Values estimated by a neural network for known or invented materials

Q: What does ML-r2SCAN+U and PBEsol+U give for ZnMnTiO4 (P-1)?
A: The static εr is 16.2.

Task: estimate the ML-r2SCANh result for thallium leucite (AlO6Si2Tl).
Answer: static εr 8.6

Task: estimate the ML-r2SCAN and r2SCAN+rVV10 result for In2SbTe2 (Pm, #6).
Answer: static εr 12.6

Task: estimate the ML-r2SCAN meta-GGA result for NdO6Sc2Y (Ibca, #73).
Answer: static εr 18.0

Q: What does ML-r2SCAN and HSE06 give for LiNa2O4V (I-4, #82)?
A: The static εr is 6.17.

Task: estimate the ML-r2SCAN and r2SCAN+rVV10 result for MgMoO6S (P21212, #18).
Answer: static εr 8.1

Q: What does ML-r2SCAN and r2SCAN+rVV10 give for Ge3Ir3Se6TaTe2 (P1, #1)?
A: The static εr is 19.3.

Q: What does ML-r2SCAN+rVV10 give for CaIn2S7Sm2 (P21/c, #14)?
A: The static εr is 17.5.

Q: What does ML-r2SCAN and r2SCAN+rVV10 give for P6SnSr7 (Ibam, #72)?
A: The static εr is 17.6.

Task: estimate the ML-r2SCAN meta-GGA result for Sb4Sn3 (F-43m, #216).
Answer: static εr 20.9

Q: What does ML-r2SCAN meta-GGA give for scheelite-type strontium chromate(VI)?
A: The static εr is 9.6.

Q: What does ML-HSE06 hybrid DFT give for C3Cu2O12Ta2 (P-1, #2)?
A: The static εr is 11.2.

Q: What does ML-r2SCAN and r2SCAN+rVV10 give for BBaLaS4 (P21/m, #11)?
A: The static εr is 15.4.

Task: estimate the ML-r2SCAN0 result for O7Th2Y2 (Fd-3m, #227).
Answer: static εr 22.6

Task: estimate the ML-r2SCAN meta-GGA result for Na6O9Se2 (Fm-3m, #225).
Answer: static εr 5.50

Q: What does ML-r2SCAN meta-GGA give for Bi2Ca3O11P2 (R-3m, #166)?
A: The static εr is 27.7.

Task: estimate the ML-r2SCAN meta-GGA result for CdGe2Ni2S5SeSn (Fdd2, #43).
Answer: static εr 28.4

Task: estimate the ML-PBEsol+U result for O10PSb5 (Pmm2, #25).
Answer: static εr 19.7

Q: What does ML-r2SCAN+U give for BaCoF6K (P21, #4)?
A: The static εr is 9.4.

Task: estimate the ML-r2SCAN and HSE06 result for SnGeF6 (R-3).
Answer: static εr 18.2

Task: estimate the ML-r2SCAN meta-GGA result for Ta3O7F (Cm).
Answer: static εr 31.9

Q: What does ML-r2SCAN meta-GGA give for BaCa3Si2 (Pmc21, #26)?
A: The static εr is 27.7.

Task: estimate the ML-r2SCAN meta-GGA result for GdKO8S2 (P1, #1).
Answer: static εr 7.7

Q: What does ML-r2SCAN and HSE06 give for Mg2VBi3F18 (R-3)?
A: The static εr is 13.7.

Task: estimate the ML-r2SCAN+rVV10 result for CaCs12S19V3Zn3 (Cmc21, #36).
Answer: static εr 7.6

Q: What does ML-r2SCAN meta-GGA give for MoN4SrZn2 (Pmn21, #31)?
A: The static εr is 14.0.

Task: estimate the ML-r2SCAN meta-GGA result for Ag2AlScS4 (I-4).
Answer: static εr 8.5

Task: estimate the ML-r2SCAN meta-GGA result for O5Pb2Tl2Zr (Amm2, #38).
Answer: static εr 34.6

Task: estimate the ML-r2SCAN+U and HSE06 result for Fe4O8SiZn (Imm2, #44).
Answer: static εr 12.2

Task: estimate the ML-r2SCAN and r2SCAN+rVV10 result for AsBiKNaPbS6 (P-3, #147).
Answer: static εr 21.1

Q: What does ML-r2SCANh give for La2O4Zn (Fd-3m, #227)?
A: The static εr is 22.4.

Q: What does ML-r2SCAN+U and HSE06 give for CaIn2MnO5 (P21/c, #14)?
A: The static εr is 15.9.